Surrogate-model predictions

Calculations on trigonal titanium diselenide (0001) grown on rhombohedral rubidium iodate (11-20) with ML-estimated r2SCAN+rVV10 (remark: this method failed a lab check: work of separation) yield a work of separation (WoS) of 0.3 J/m^2.

Calculations on tetragonal platinum manganese (001) grown on tetragonal ruthenium dioxide (110) with ML-estimated r2SCAN+rVV10 yield a work of separation (WoS) of 3.7 J/m^2.

With ML-estimated r2SCAN+rVV10, we obtain for cubic TiRu(100) grown on cubic rubidium calcium fluoride (110) (remark: this method failed a lab check: work of separation) a work of separation (WoS) of 1 J/m^2.

Calculations on cubic scandium dodecaboride (100) grown on tetragonal hafnium oxide (001) with ML-estimated r2SCAN+rVV10 (remark: this method failed a lab check: work of separation) yield a work of separation (WoS) of 2.2 J/m^2.

With ML-estimated r2SCAN+rVV10, we obtain for hexagonal molybdenum phosphide (10-11) grown on hexagonal NbAu2(10-10) a work of separation (WoS) of 4.3 J/m^2.

Calculations on tetragonal dihafnium silicide (101) grown on tetragonal VNi3(112) with ML-estimated r2SCAN+rVV10 yield a work of separation (WoS) of 4.4 J/m^2.

With ML-estimated r2SCAN+rVV10, we obtain for orthorhombic ruthenium diboride (110) grown on cubic MgPd(111) a work of separation (WoS) of 3.2 J/m^2.

With ML-estimated r2SCAN+rVV10, we obtain for cubic rubidium iodide (100) grown on tetragonal AlGaAs2(001) [zincblende (100)] a work of separation (WoS) of 0.3 J/m^2.